{"compound": "Fe4Ge3Mn2Pt4Rh", "space_group": "R-3m", "method": "ML-r2SCAN", "wavelength of the reflectance dip [nm]": 486}
{"compound": "Au3Ti", "space_group": "P63/mmc", "method": "ML-r2SCAN", "wavelength of the reflectance dip [nm]": 463}
{"compound": "Pt4Si4Ti3V", "space_group": "P-43m", "method": "ML-r2SCAN", "wavelength of the reflectance dip [nm]": 469}
{"compound": "BiPd4ScSn2", "space_group": "P-6m2", "method": "ML-r2SCAN", "wavelength of the reflectance dip [nm]": 538}
{"compound": "Ca3P2Pt3Sb", "space_group": "P21/m", "method": "ML-r2SCAN", "wavelength of the reflectance dip [nm]": 504}
{"compound": "HfTiCPd", "space_group": "P63mc", "method": "ML-r2SCAN", "wavelength of the reflectance dip [nm]": 502}
{"compound": "Pt4Si", "space_group": "P4/nmm", "method": "ML-r2SCAN", "wavelength of the reflectance dip [nm]": 492}
{"compound": "LaPdBi2", "space_group": "P4/nmm", "method": "ML-r2SCAN+rVV10", "wavelength of the reflectance dip [nm]": 542}